Estimates, from a fitted model

For each compound: ML-estimated energy gap [electron volts]; ML-estimated formation enthalpy [eV per atom]; ML-estimated hardness [GPa]
Fm-3m VAgSe2 is 0.44, -0.60, 1.59
Br6Sn4Se is 2.5, -0.76, 0.51
SeI4 is 1.2, 0.03, 0.55
SiO1.85Cu0.15 is 3.6, -2.88, 12.8
ZnCs2O2 is 3.8, -1.55, 1.95
Tl2TiS3 is 1.1, -0.92, 0.82
LuGaO2 is 2.1, -2.76, 6.4
InH3 (indium(III) hydride) is 3.8, 0.33, 1.82
K2TiCu2Te4 is 1.2, -0.77, 2.04
KSe is 1.7, -1.10, 0.69
BiRu0.4Ir0.6S is 0.51, -0.37, 5.7
VNaRb2S4 is 2.2, -1.25, 1.21
SbGe is 0.63, -0.02, 1.05
BAsSe4 is 1.7, -0.18, 1.64
K3Eu4Ho3Si7Se26 is 1.5, -1.32, 2.26
YTlSiS4 is 2.9, -1.35, 2.12
Zn2MgS3 is 4.1, -1.26, 2.13
Sr0.18Cu0.82O is 1.0, -1.20, 4.68
Rb0.1Cs0.9PbI3 is 1.8, -1.07, 0.422
Mg0.3Be0.7F2 is 12.0, -3.66, 4.14
In2Hg3AsClO7 is 2.7, -1.21, 2.60
SiPbS3 is 2.6, -0.73, 1.58
Zn0.06Cd0.94O is 2.6, -1.35, 4.05
CuGa0.6Cr0.4O2 is 2.9, -1.66, 6.9
EuIn2SnTe4S is 1.0, -0.79, 1.43
P-42m Cu4ZnCdSn2S7.95Se0.05 is 1.3, -0.56, 2.74
P6_3mc CuCNO is 4.0, -0.29, 2.36
CuW0.2Mo0.8O4 is 2.2, -1.62, 5.3
Zr0.95Sn0.05Se2 is 1.1, -1.47, 1.75
Ba4Sb2.94Ru0.06S8Cl is 1.9, -1.47, 1.24
Si0.95Ge0.05O2 is 8.2, -3.08, 11.1
Bi2S2.7Tb0.3 is 0.78, -0.58, 1.35